Estimates for ideal, clean interfaces

crystal  functional  remark  result
ScRh3(110) (Pm-3m) grown on V2MoO8(010) (Cmm2)  surrogate r2SCAN+rVV10  this method failed a lab check: work of separation  separation work 2.9 J m-2
Ag(110) (Fm-3m) grown on CuGaSe2(110) (I-42d)  surrogate r2SCAN+rVV10  this method failed a lab check: work of separation  separation work 1 J m-2
Li3NbO4(100) (I-43m) grown on NiO(100) (Fm-3m)  surrogate r2SCAN+rVV10  -  separation work 2.3 J m-2
Pm-3m AuZn(110) on I4/mmm MoSi2(101)  surrogate r2SCAN+rVV10  -  separation work 2.6 J m-2
TiAl(110) (P4/mmm) grown on CaMg2Sb2(0001) (P-3m1)  surrogate r2SCAN+rVV10  this method failed a lab check: work of separation  separation work 1.4 J m-2
TiSe2(0001) (P-3m1) grown on MgF2(100) (P42/mnm)  surrogate r2SCAN+rVV10  this method failed a lab check: work of separation  separation work 0.2 J m-2
interface between Zr(0001) and Li2O(110)  surrogate r2SCAN+rVV10  this method failed a lab check: a work of adhesion's change between two substrates  ideal work of separation (W_sep) 1.7 J m-2
Nb3S4(11-20) (P63/m) grown on TaRu(110) (P4/mmm)  surrogate r2SCAN+rVV10  -  separation work 2.5 J m-2
SrAg5(0001) (P6/mmm) grown on UO2F2(0001) (R-3m)  surrogate r2SCAN+rVV10  this method failed a lab check: work of separation  separation work 1.2 J m-2
NbIr3(100) (Pm-3m) grown on Nb2AlC(0001) (P63/mmc)  surrogate r2SCAN+rVV10  -  separation work 6.7 J m-2
SrCl2(110) (Fm-3m) grown on KErS2(0001) (R-3m)  surrogate r2SCAN+rVV10  -  separation work 0.4 J m-2
YB2(10-11) (P6/mmm) grown on Os(0001) (P63/mmc)  surrogate r2SCAN+rVV10  -  separation work 4 J m-2
RuSe2(100) (Pa-3) grown on CuAlO2(01-12) (R-3m)  surrogate r2SCAN+rVV10  -  separation work 0.8 J m-2
Ta2AlC(0001) (P63/mmc) grown on TiSe2(0001) (P-3m1)  surrogate r2SCAN+rVV10  -  separation work 2.3 J m-2
Fm-3m PbS(111) on I41/amd CaCrO4(100)  surrogate r2SCAN+rVV10  -  separation work 0.3 J m-2
Pt(110) (Fm-3m) grown on Fe3Al(110) (Fm-3m)  surrogate r2SCAN+rVV10  -  separation work 5.4 J m-2